{"compound": "Sr₂Ag₃Au₄Sn", "space_group": "P4̄m2, tetragonal", "method": "ML-r2SCAN", "resistivity times mean free path along best axis [×10⁻¹⁶ Ω m²]": 15.6}
{"compound": "ErCoSi", "space_group": "Pnma, orthorhombic", "method": "ML-r2SCAN", "resistivity times mean free path along best axis [×10⁻¹⁶ Ω m²]": 19.5}
{"compound": "HfTa2Ti2Mn3Mo", "space_group": "R-3m", "method": "ML-r2SCAN", "resistivity times mean free path along best axis [×10⁻¹⁶ Ω m²]": 13.8}
{"compound": "Ba₂Pt₄CuAl₃", "space_group": "P4̄m2, tetragonal", "method": "ML-r2SCAN", "resistivity times mean free path along best axis [×10⁻¹⁶ Ω m²]": 12.6}
{"compound": "WMgP₂", "space_group": "P6₃/mmc, hexagonal", "method": "ML-r2SCAN", "resistivity times mean free path along best axis [×10⁻¹⁶ Ω m²]": 49.2}
{"compound": "Ir₉Rh₂Cu", "space_group": "P4/mmm, tetragonal", "method": "ML-r2SCAN", "resistivity times mean free path along best axis [×10⁻¹⁶ Ω m²]": 6.09}
{"compound": "Zr₄RhIr", "space_group": "C2/c, monoclinic", "method": "ML-r2SCAN", "resistivity times mean free path along best axis [×10⁻¹⁶ Ω m²]": 14.5}
{"compound": "Y₂CoPtC", "space_group": "P4/mmm, tetragonal", "method": "ML-r2SCAN", "resistivity times mean free path along best axis [×10⁻¹⁶ Ω m²]": 12.3}
{"compound": "La2Al7Zn10Cu11", "space_group": "I4/m", "method": "ML-r2SCAN", "resistivity times mean free path along best axis [×10⁻¹⁶ Ω m²]": 15.8}
{"compound": "Sr₂Cu₄AlAs", "space_group": "P3̄m1, trigonal", "method": "ML-r2SCAN", "resistivity times mean free path along best axis [×10⁻¹⁶ Ω m²]": 13.4}
{"compound": "Ti₈ZnCrN₇", "space_group": "P3̄1m, trigonal", "method": "ML-r2SCAN", "resistivity times mean free path along best axis [×10⁻¹⁶ Ω m²]": 18.6}
{"compound": "Zn₂MnPd₃", "space_group": "C2/m, monoclinic", "method": "ML-r2SCAN", "resistivity times mean free path along best axis [×10⁻¹⁶ Ω m²]": 14.6}
{"compound": "P4NiAl5", "space_group": "P4/mmm", "method": "ML-r2SCAN", "resistivity times mean free path along best axis [×10⁻¹⁶ Ω m²]": 17.2}
{"compound": "Ni2AuAl2", "space_group": "P4/mbm", "method": "ML-r2SCAN", "resistivity times mean free path along best axis [×10⁻¹⁶ Ω m²]": 10.7}
{"compound": "YMnPd6", "space_group": "P4/mmm", "method": "ML-r2SCAN", "resistivity times mean free path along best axis [×10⁻¹⁶ Ω m²]": 12.5}
{"compound": "Sc₂Ni₃Ge₂", "space_group": "C2/m, monoclinic", "method": "ML-r2SCAN", "resistivity times mean free path along best axis [×10⁻¹⁶ Ω m²]": 10.8}
{"compound": "In₂CuAu₄Sn", "space_group": "R3̄m, rhombohedral", "method": "ML-r2SCAN", "resistivity times mean free path along best axis [×10⁻¹⁶ Ω m²]": 9.8}
{"compound": "V₉GaPd₈S₃", "space_group": "P1̄, triclinic", "method": "ML-r2SCAN", "resistivity times mean free path along best axis [×10⁻¹⁶ Ω m²]": 21.9}
{"compound": "V₁₂MoGe₃", "space_group": "Pmmm, orthorhombic", "method": "ML-r2SCAN", "resistivity times mean free path along best axis [×10⁻¹⁶ Ω m²]": 16.1}
{"compound": "SrLa2Tc4SnN2", "space_group": "P4/mmm", "method": "ML-r²SCAN+rVV10", "resistivity times mean free path along best axis [×10⁻¹⁶ Ω m²]": 13.9}
{"compound": "CaNiSnN₂", "space_group": "Pm, monoclinic", "method": "ML-r2SCAN", "resistivity times mean free path along best axis [×10⁻¹⁶ Ω m²]": 36.7}
{"compound": "Hf15ZrTi2C18", "space_group": "C2/m", "method": "ML-r2SCAN", "resistivity times mean free path along best axis [×10⁻¹⁶ Ω m²]": 28.7}
{"compound": "Ta₅AlP₂", "space_group": "I4/mcm, tetragonal", "method": "ML-r2SCAN", "resistivity times mean free path along best axis [×10⁻¹⁶ Ω m²]": 14.7}
{"compound": "Sb₅Rh₄Cu", "space_group": "P4/mmm, tetragonal", "method": "ML-r2SCAN", "resistivity times mean free path along best axis [×10⁻¹⁶ Ω m²]": 12.6}